Machine-learning estimates, not calculations

NdTe(100) (Fm-3m)/LiO(10-12) (P6_3/mmc) interface | estimated r²SCAN+rVV10 (remark: this method failed a lab check: work of separation) | work of separation W_sep 3.13 J/m^2
WSi2(001) (I4/mmm)/ZnAl2S4(100) (Fd-3m) interface | estimated r²SCAN+rVV10 (remark: this method failed a lab check: work of separation) | work of separation W_sep 1.27 J/m^2
Mo5Si3(100) (I4/mcm)/RuSi(100) (P2_13) interface | estimated r²SCAN+rVV10 (remark: this method failed a lab check: work of separation) | work of separation W_sep 4.37 J/m^2
LaZn(110) (Pm-3m)/Mo(110) (Im-3m) interface | estimated r²SCAN+rVV10 | work of separation W_sep 3.12 J/m^2
HoHg(110) (Pm-3m)/Ca4As2O(103) (I4/mmm) interface | estimated r²SCAN+rVV10 (remark: this method failed a lab check: work of separation) | work of separation W_sep 1.59 J/m^2
Cmcm TiSi2(021) on I41/a CaWO4(112) | estimated r²SCAN+rVV10 (remark: this method failed a lab check: work of separation) | work of separation W_sep 0.68 J/m^2
Cs2O(0001) (R-3m)/ZrO2(101) (P4_2/nmc) interface | estimated r²SCAN+rVV10 | work of separation W_sep 0.4 J/m^2
P63/mcm Y5Ge3(0001) on F-43m InP(111)A | estimated r²SCAN+rVV10 (remark: this method failed a lab check: work of separation) | work of separation W_sep 2.31 J/m^2
Ir(100) (Fm-3m)/Zr5Te6(10-11) (P-3m1) interface | estimated r²SCAN+rVV10 | work of separation W_sep 3.06 J/m^2
I41/amd Sn(110) on R-3m KNdS2(10-11) | estimated r²SCAN+rVV10 (remark: this method failed a lab check: work of separation) | work of separation W_sep 0.55 J/m^2
V2B3(010) (Cmcm)/Pd3B(110) (Pnma) interface | estimated r²SCAN+rVV10 | work of separation W_sep 3.96 J/m^2
SrNbO3(010) (Pnma)/In4Se3(010) (Pnnm) interface | estimated r²SCAN+rVV10 (remark: this method failed a lab check: work of separation) | work of separation W_sep 0.72 J/m^2